Machine-learning estimates for materials that may not exist.

[ML-r2SCAN+rVV10] two-layer SiPSe slab (remark: this method failed a lab check): reversible work of separation per unit interface area = 0.252 J/m²
[ML-r2SCAN+rVV10 with HSE06 band edges] Ag2 Al1 Ga1 Te4 (I-4), Sr at the Ga position (remark: further charges may be stable): transition level ε(0/-) measured from the VBM = 0.09 eV
[ML-r2SCAN+rVV10] V(110)/Si-terminated La2SiO5(010) interface (remark: this method failed a lab check): interfacial cleavage energy = 1.68 J/m²
[ML-r2SCAN+rVV10 with HSE06 band edges] W2B(001)/YOF(0001) contact (remark: this method failed a lab check): n-type SBH = 2.57 eV
[ML-DFT (r2SCAN)] Sc6ZnGa4Cu2 (I4/mmm): intraband plasma frequency = 2.86 eV
[ML-r2SCAN+rVV10] two-layer CaTe2S slab (remark: this method failed a lab check): reversible work of separation per unit interface area = 0.367 J/m²
[ML-r2SCAN+rVV10] bcc W(110)/TaSi2(0001) junction (remark: this method failed a lab check): work of separation (WoS) = 5.55 J/m²
[ML-r2SCAN+U] Sr3La2Cr7FeO18 (R-3c): shear elastic modulus = 91 GPa